formula	functional	remark	valence band offset of the film with respect to the substrate [eV]
tetragonal CdZnTe2(001) [zincblende (100)]/hexagonal potassium arsenide (0001) junction, coincidence cell 2	ML-r2SCAN+rVV10 with HSE06 band edges	-	-0.62
orthorhombic arsenic pentoxide (100)/orthorhombic scandium aluminate (001) junction	ML-r2SCAN+rVV10 with HSE06 band edges	-	-0.97
Pbcn Rh2O3(100) on C2/m In2Si2O7(110)	ML-r2SCAN+rVV10 with HSE06 band edges	-	2.25
cubic rubidium hexachloroplatinate (110)/chalcopyrite magnesium germanium phosphide (001) junction	ML-r2SCAN+rVV10 with HSE06 band edges	-	-1.61
orthorhombic barium zinc oxysulfide (010)/cubic cobalt chromite (110) junction	ML-r2SCAN+rVV10 with HSE06 band edges	-	-0.26
Fm-3m HfO2(111) on Fm-3m Mg2Si(111)	ML-r2SCAN+rVV10 with HSE06 band edges	-	-4.67
tetragonal copper indium diselenide (110)/monoclinic scandium niobate (110) junction	ML-r2SCAN+rVV10 with HSE06 band edges	-	3.21
orthorhombic thallium iodide (001)/cubic copper niobium sulfide (110) junction	ML-r2SCAN+rVV10 with HSE06 band edges	-	-0.31
orthorhombic yttrium fluoride (111)/perovskite gadolinium scandate (001) junction	ML-r2SCAN+rVV10 with HSE06 band edges	4f levels left out	-3.61
F-43m GaAs(110) on P43212 Cu2S(101)	ML-r2SCAN+rVV10 with HSE06 band edges	-	0.39
triclinic HZO(001) [baddeleyite (001)]/cubic strontium titanate (100) junction	ML-r2SCAN+rVV10 with HSE06 band edges	-	-0.53
cubic potassium bromide (100)/rhombohedral indium monoselenide (0001) junction	ML-r2SCAN+rVV10 with HSE06 band edges	-	-1.04
cubic germanium(100)/orthorhombic SrCaSn(101) junction	ML-r2SCAN+rVV10 with HSE06 band edges	-	0.27
hexagonal boron nitride (0001)/monoclinic indium germanate (110) junction	ML-r2SCAN+rVV10 with HSE06 band edges	-	1.92
rock-salt magnesium oxide (100)/spinel zinc chromite (100) junction	ML-r2SCAN+rVV10 with HSE06 band edges	-	0.58
Pnma YF3(010) on P-3m1 HfS2(0001)	ML-r2SCAN+rVV10 with HSE06 band edges	-	-3.96